Formula	Symmetry	System	Functional	Remark	Result
Sr2VO4F	Pbcm	-	ML-HSE	-	predicted band gap 5.5 eV
Si(111) contacted by Ru₂P, with Mg segregated at the interface	-	-	ML-r2SCAN with HSE06 band edges	this method failed a lab check	Schottky barrier Φ_n 0.5 eV
ordered Ta₀.₆₂₅Nb₀.₃₇₅	I4/mcm	neutral point defect V_Nb, Nb-rich limit	ML-r²SCAN	-	energy of formation 2.9 eV
4H-SiC(0001) contacted by YAu	-	-	ML-r2SCAN with HSE06 band edges	this method failed a lab check	Schottky barrier Φ_n 1.4 eV
4H-SiC(000-1) contacted by MoN	-	-	ML-r2SCAN with HSE06 band edges	this method failed a lab check	Schottky barrier Φ_n 1.6 eV
Ti₄MnSb₂Al(211) surface	I-43m	-	ML-r²SCAN	-	surface formation energy 1.4 J/m²
BaZnAs₂O₇	P2₁/c	-	ML-r²SCAN	-	r2SCAN electronic dielectric constant 3.1
LaVB₄MoW₅	P6/mmm	one boron and one tungsten atom with their lattice sites swapped, charge: 0	ML-r²SCAN	-	antisite pair formation energy (nearby sites) 4.5 eV
bilayer CrO(OH)	-	-	ML-r2SCAN+rVV10	this method failed a lab check	W_sep 0.84 J/m²
PdAs2 on O-terminated diamond(001)	-	-	ML-r2SCAN with HSE06 band edges	this method failed a lab check	Schottky barrier Φ_n 3.0 eV
Ga6BiMo	C2/m	-	ML-r²SCAN	-	bulk modulus B_0 70 GPa
Pb(110)/antimonene monolayer	-	-	ML-r2SCAN+rVV10 with HSE06 band edges	this method failed a lab check	Schottky barrier Φ_n 0.6 eV